Properties predicted by machine learning (not calculations):

Q: What does ML-r²SCAN give for 3C-SiC(100) covered by VNi2Ga?
A: The interface energy is 1.44 J/m².

Q: What does ML-r²SCAN give for ZnSe(001) covered by NbPt2?
A: The interface energy is 1.40 J/m².

Q: What does ML-r²SCAN give for Si(110) covered by ErGa3?
A: The interface energy is 0.70 J/m².

Q: What does ML-r²SCAN give for LaSi on H-terminated diamond(111)?
A: The interface energy is -0.09 J/m².

Q: What does ML-r²SCAN give for SiGe(100) covered by Pt5Ga3?
A: The interface energy is -0.07 J/m².

Q: What does ML-r²SCAN give for CdSe(0001) covered by Ni?
A: The interface energy is 1.16 J/m².

Q: What does ML-r²SCAN give for ZnTe(001) covered by ScCu?
A: The interface energy is -0.44 J/m².

Q: What does ML-r²SCAN give for Zr5Si3 on InAs(110)?
A: The interface energy is 0.14 J/m².

Task: estimate the ML-r²SCAN result for Ge(100) covered by V2AlC.
Answer: interface energy 0.84 J/m²

Task: estimate the ML-r²SCAN result for Ga2AsSb(110) covered by Sc.
Answer: interface energy -2.77 J/m²

Task: estimate the ML-r²SCAN result for GaN(000-1) covered by Zr3Si2.
Answer: interface energy 0.02 J/m²

Q: What does ML-r²SCAN give for Ge(100) covered by CuGa2?
A: The interface energy is 0.73 J/m².

Q: What does ML-r²SCAN give for 3C-SiC(100) covered by Pt2Si?
A: The interface energy is 1.05 J/m².

Q: What does ML-r²SCAN give for Nb2Se on CdS(10-10)?
A: The interface energy is -0.01 J/m².

Q: What does ML-r²SCAN give for GaN(0001) covered by W2B?
A: The interface energy is 2.61 J/m².

Task: estimate the ML-r²SCAN result for WB2 on diamond(110).
Answer: interface energy 4.39 J/m²

Task: estimate the ML-r²SCAN result for AlP(001) covered by GdB2.
Answer: interface energy 0.39 J/m²

Task: estimate the ML-r²SCAN result for 4H-SiC(000-1) covered by Ca.
Answer: interface energy 1.07 J/m²

Task: estimate the ML-r²SCAN result for TiTe on CdSe(0001).
Answer: interface energy -0.61 J/m²

Q: What does ML-r²SCAN give for ZrVSi on InP(110)?
A: The interface energy is -0.04 J/m².

Q: What does ML-r²SCAN give for 4H-SiC(000-1) covered by NbAu2?
A: The interface energy is 1.78 J/m².

Task: estimate the ML-r²SCAN result for InAlP2(110) covered by Co.
Answer: interface energy 1.48 J/m²

Q: What does ML-r²SCAN give for Ca5Sb3 on β-Ga2O3(100)?
A: The interface energy is -2.57 J/m².

Task: estimate the ML-r²SCAN result for AlN(0001) covered by NiP.
Answer: interface energy 1.99 J/m²